Machine-learned estimates follow: all values approximate what the named method would give, and none is a calculation or measurement. Some random noise has been added.

With ML-HSE06, the defect-defect binding energy for one Mo atom in an interstitial position as a nearest neighbour of a single Se atom replacing Ge in Ge (Fd-3m) (remark: all defects neutral) is about 1.4 eV.
With ML-HSE06, the pairwise binding energy for substitutional B on the Ge site and Mo on the Ge sublattice in adjacent positions in the Ge (Fd-3m) lattice (remark: all defects neutral) is about 0.60 eV.
ML-HSE06 puts the neutral binding energy (referenced to the two isolated neutral defects, positive if pairing is favoured) for Sb at a site normally held by Ge paired with one vanadium atom in place of a host Ge atom at nearest-neighbour distance in Ge at 0.77 eV.
The ML-HSE06 neutral complex binding energy for a complex of Re at a site normally held by Si and interstitial Hf at nearest-neighbour separation in Si is about 2.1 eV.
[ML-HSE06] The binding energy for one Ag atom in place of a host Si atom paired with the Ta interstitial at nearest-neighbour distance in SiGe, ordered as zinc blende (the real alloy is random) (remark: all defects neutral) is 2.0 eV.
Modelling a complex of the Co interstitial and Bi substituting for Si at nearest-neighbour separation in Si with ML-HSE06, one finds that the neutral complex binding energy is 0.4 eV.
Estimated defect-defect binding energy for the Mg-on-Ge substitution next to Co on the Ge sublattice in SiGe (F-43m) (remark: all defects neutral) (ML-HSE06): 0.7 eV.
Modelling Si containing an interstitial Zn atom attached to a dopant-vacancy complex of composition Ga3V with ML-HSE06, one finds that the interstitial binding energy (relative to the existing neutral cluster and a distant neutral interstitial, positive if bound) is 2.95 eV.
The ML-HSE06 number for the interstitial-to-cluster binding energy of interstitial C trapped by a vacancy decorated with one Be on adjacent substitutional sites in silicon (remark: all defects neutral) is 5.6 eV.
When interstitial H trapped by a vacancy with three Mg on neighbouring lattice sites in germanium (remark: all defects neutral) is treated with ML-HSE06, the binding energy of the added interstitial is 2.37 eV.
The ML-HSE06 result for the pair binding strength (energy by which the neutral pair lies below its separate neutral constituents) of one Au atom in an interstitial position directly beside the Sc interstitial in SiGe (F-43m) is about 1.79 eV.
For a system consisting of the 1NN complex of one Ni atom in an interstitial position with one Co atom in an interstitial position in silicon, the ML-HSE06 neutral-pair binding energy is about 1.05 eV.
Here the binding energy (separated minus paired, all defects neutral) for the 1NN complex of substitutional Pd with Ba substituting for Ge in Ge is given by ML-HSE06 as 2.0 eV.
Modelling a defect pair in SiGe (F-43m) with the Ag interstitial next to a single Ba atom replacing Ge with ML-HSE06, one finds that the pair binding energy (energy of the isolated neutral defects minus that of the neutral pair) is about 2.6 eV.
ML-HSE06 puts the neutral complex binding energy for a single vanadium interstitial immediately neighbouring the F_i defect in Ge at about 1.44 eV.
This section concerns one Ag atom in an interstitial position with a single Se atom replacing Ge as its nearest neighbour in SiGe, ordered as zinc blende (the real alloy is random), whose binding energy (energy released when two neutral defects form a neutral pair) in ML-HSE06 is about 0.60 eV.
For reference, the ML-HSE06 pairwise binding energy for Si with C occupying one Si site sitting right next to an extra Zr atom between lattice sites (remark: all defects neutral) is about 0.13 eV.
In the case of a vacancy with three Te on neighbouring lattice sites in Si (Fd-3m) after capturing one Zn atom in an interstitial position, the capture energy (drop in energy on adding one neutral interstitial to the neutral cluster) from ML-HSE06 is 2.2 eV.
